Machine-learning estimates.

When the junction between KNbO$_3$ and BiAlO$_3$, coherently strained to (001)-oriented SrTiO$_3$ is calculated with an ML model of a dielectric-dependent hybrid with spin–orbit coupling (remark: this method failed a lab check), the conduction band offset ΔE$_c$ (positive if lower in KNbO$_3$) is 0.35 eV.

We ran ML-r²SCAN+rVV10 on hexagonal NaNbW$_2$S$_6$ (space group P$\bar{6}$2m) and found that its formation energy from the elements is -1.14 eV/atom.

When O on Se's site in Cu2CdSiSe4 (space group Pmn21) is calculated with ML-DD-RSH-CAM (remark: further charges may be stable), the (−/0) charge transition level above the VBM is 2.20 eV.

When tetragonal Fe$_{15}$Pd$_{44}$P (space group I$\bar{4}$2d) is calculated with ML-r²SCAN, the G-modulus is 57 GPa.

When amorphous Hf$_{0.41}$La$_{0.34}$In$_{0.15}$Al$_{0.1}$O$_{1.71}$ is calculated with ML-r²SCAN+rVV10 (remark: a learned potential made the glass), the Young modulus is 108 GPa.

When orthorhombic La$_2$Ni$_2$Cu (space group Immm) is calculated with ML-r²SCAN+rVV10, quasi-harmonic to first order, the α$_V$/3 at 300 K (r2SCAN) is 13.1 ppm/°C.

We ran ML-r²SCAN on the nickel–arsenic anti-site defect pair in tetragonal CuNi$_3$As$_{12}$ (space group I$\bar{4}$2d) (charge: 0) and found that its swap energy ΔE$_{swap}$ for two nearby atoms is 2.09 eV.

We ran ML-r²SCAN+rVV10 on monoclinic Cs$_2$Y$_2$V$_2$SiS$_{12}$ (space group Cm) and found that its κ$_L$ (avg., isotopically pure, 300 K, r2SCAN-BTE) is 0.72 W m⁻¹ K⁻¹.

When amorphous Se$_{0.61}$Sb$_{0.23}$Te$_{0.16}$ is calculated with an ML model of a learned potential, the mass per unit volume is 5.14 g/cm3.

We ran ML-r²SCAN with HSE06's shift on amorphous Ge39Te45Se16 (remark: a learned potential made the glass; this method failed a lab check) and found that its predicted Tauc optical gap is 0.55 eV.

We ran ML-r²SCAN+rVV10 on monoclinic Cd$_3$InPH$_4$F$_8$ (space group P2$_1$/m) and found that its formation energy from the elements is -1.78 eV/atom.

We ran ML-r²SCAN on amorphous Al43P20Si18Cu19 oxide (remark: a learned potential made the glass) and found that its low-frequency dielectric constant is 6.44.

When a (211)-oriented cubic Cs$_2$Zn$_2$Be$_3$F$_{12}$ surface (space group P2$_1$3) is calculated with ML-r²SCAN, the valence band maximum below the vacuum level is 7.83 eV.

We ran ML-r²SCAN with HSE06 band edges on ZrCu5 on 3C-SiC(110) (remark: this method failed a lab check) and found that its n-type Schottky barrier is 0.56 eV.

When tetragonal Zr$_9$S$_2$(001) on cubic ThN(100) is calculated with ML-r²SCAN+rVV10 (remark: this method failed a lab check), the ideal work of separation is 2.64 J/m2.

When ZrC(100)/monolayer SnS$_2$ is calculated with ML-r²SCAN+rVV10 with HSE06 band edges (remark: this method failed a lab check), the n-type Schottky barrier is 0.14 eV.

We ran ML-r²SCAN+rVV10 with HSE06 band edges on tetragonal AlInP$_2$(112) [zincblende (110)] contacted by hexagonal YSi$_2$(10$\bar{1}$0) (remark: this method failed a lab check) and found that its n-type Schottky barrier is 0.95 eV.

When amorphous Lu$_{0.66}$In$_{0.34}$O$_x$ is calculated with ML-r²SCAN (remark: a learned potential made the glass), the low-frequency dielectric constant is 15.9.

We ran ML-HSE on a (10$\bar{1}$)-oriented monoclinic K$_2$LiTaBi$_2$O$_7$ surface (space group C2/c) (from the bulk band edges) and found that its valence band maximum below the vacuum level is 5.16 eV.

When amorphous Ir49Al21Zr19Mg11 oxynitride with 28% N is calculated with ML-r²SCAN+rVV10 (remark: a learned potential made the glass), the density (d) is 7.33 g/cm3.

We ran ML-r²SCAN with hybrid band edges on a-La$_{0.7}$Sr$_{0.3}$O$_{1.16}$N$_{0.13}$ on top of monolayer MoS$_2$ (remark: a learned potential made the glass; this method failed a lab check) and found that its conduction band offset ΔE$_c$ (positive if lower in MoS$_2$) is 2.70 eV.

We ran ML-r²SCAN+U on the neutral point defect Va$_\text{O}$ in triclinic LaMg$_{11}$V$_7$MoO$_{22}$ (space group P$\bar{1}$) (O-rich) and found that its formation energy is 6.12 eV.

We ran an ML model of a learned potential on amorphous Si71Sr17Ti7Mg5 oxynitride with 23% N and found that its mass per unit volume is 2.96 g/cm3.

When Pmn21 Ag3PS4(010) on P63/mmc InSe(0001) is calculated with ML-r²SCAN+rVV10 with HSE06 band edges, the valence band offset ΔE$_v$ (positive if lower in InSe) is -0.22 eV.

When triclinic Sr$_3$Ti$_6$Ga$_9$Pd$_4$Au (space group P1) is calculated with ML-r²SCAN, the G-modulus is 44.6 GPa.

When tetragonal Sr$_4$GaGe$_3$Pt$_8$Au (space group I4/mmm) is calculated with ML-r²SCAN, the predicted band gap is 0.00 eV.

We ran ML-HSE on cubic NaSn$_2$BiTe$_4$ (space group F$\bar{4}$3m) and found that its predicted band gap is 0.68 eV.

When a (11$\bar{2}$0)-oriented trigonal Li$_4$ThTe$_4$ surface (space group P$\bar{3}$m1) (from the bulk band edges) is calculated with ML-r²SCAN+rVV10, the valence band maximum below the vacuum level is 5.27 eV.

When CsCa4Hg3N3 (space group C2/m) is calculated with ML-r²SCAN+rVV10, the ħω_p is 2.07 eV.

When a (001)-oriented monoclinic KAgSrCl$_4$ surface (space group P2$_1$/m) is calculated with ML-r²SCAN+rVV10, the valence band maximum below the vacuum level is 5.73 eV.

We ran ML-r²SCAN+rVV10 on monoclinic Rb$_2$SnPuS$_4$ (space group P2/m) and found that its CBM effective mass is 9.1 m0.

When Sr9Y2O12 (space group Cmmm) is calculated with ML-r²SCAN, the CBM effective mass is 0.58 m0.